Rough figures, taken from calculations and perturbed at random.

Using approximate HSE06, we find that the barrier height for electrons going from Si to Ge for the interface of Ge on Si(001) is 0.29 eV.
With the approximate r2SCAN functional, the energy of the highest saddle point for an impurity jump for vacancy-mediated Ni diffusion on the Cu sublattice in Cu (copper) works out to about 1.0 eV.
Approximate r²SCAN+rVV10 unrelaxed work of adhesion for PtTe<sub>2</sub> monolayer supported on As(01-12): 0.42 J/m2.
If you need the metastable (3+/2+) triple donor level above the valence band for In incorporated on the Hf sublattice complexed with N incorporated on the O sublattice (In<sub>Hf</sub>–N<sub>O</sub>) in monoclinic hafnium oxide (P2<sub>1</sub>/c, No. 14), approximate PBE0 gives about 2.06 eV.
Result for ScAg4 on AlGaN2(0001) (remark: this method failed its lab check), approximate r²SCAN with HSE06 band edges level, p-type Schottky barrier: about 2.03 eV.
With exchange and correlation described by approximate HSE06, the binding energy of the complex (neutral pair from neutral constituents, positive if bound) for O incorporated on the Se sublattice complexed with the Se vacancy (O<sub>Se</sub>–V<sub>Se</sub>) in 2H-tungsten diselenide is -0.21 eV.
For orthorhombic BaMgF<sub>4</sub>(010) on tetragonal BaSrTi<sub>2</sub>O<sub>6</sub>(100) [perovskite (110)], approximate r²SCAN+rVV10 with HSE06 band edges gives the barrier height for holes going from the film to the substrate as about -3.05 eV.
The binding energy of the complex (neutral pair from neutral constituents, positive if bound) obtained with approximate HSE06 for Ag incorporated on the Cd sublattice complexed with Cl incorporated on the Te sublattice (Ag<sub>Cd</sub>–Cl<sub>Te</sub>) in CdTe (cadmium telluride) is about 1.8 eV.
